Please note that all values here are machine-learned estimates of the indicated method's results, not actual calculations or measurements. Some random noise has been added.

In this work, the relaxed film-substrate work of separation for Zn(0001)/NbB(111) (CrB type) with Zr impurities at 6.1e14 cm⁻² between film and substrate (remark: this method has passed no lab check, and failed one on pairs that react) at the ML-estimated r2SCAN+rVV10 level is 2.9 J/m².
Question: For interstitial C next to interstitial Cr in zinc-blende GaSb (F-43m), what is the E_b (neutral pair from neutral constituents, positive = bound) in ML-estimated HSE? Answer: 3.2 eV.
For the interfacial work of separation (both surfaces relaxed, impurity retained by the one that binds it more strongly) for N-terminated TaN(11-21) (ε-TaN structure) coated with Ni(001), with an amount of N equivalent to 0.41 ML at the boundary (remark: not checked against measurements), the ML-estimated r²SCAN value is 1.3 J/m².
System: the V(110)-on-YOF(0001) (rhombohedral oxyfluoride type) interface carrying 4.0 atoms/nm² of O (remark: not checked against measurements); functional: ML-estimated r²SCAN; work of separation (relaxed separated slabs minus the joined interface, per unit area, with the impurity on its preferred side): about 0.7 J/m².
Method: ML-estimated r²SCAN; property: best-site segregation energy; structure: an extra O atom between lattice sites at an interface site in the NbPt2/Si(111) stack (remark: an idealized interface); value: -0.66 eV.
With the ML-estimated HSE functional, the association energy (positive means attraction) for neutral defects for Ge on the B site neighboring the Cr interstitial in zinc-blende boron arsenide works out to about 0.0 eV.
The entry for the Si-on-Ge substitution at the interface that Ge(111) forms with HfC (remark: an idealized interface) records the ML-estimated r²SCAN interface segregation energy as 0.0 eV.
Note that the ML-estimated r²SCAN segregation energy (best interface site versus semiconductor bulk, negative values favour pile-up) for Te at a site normally held by Si at the interface of TiSb on Si(001) (remark: an idealized interface) is about -2.1 eV.
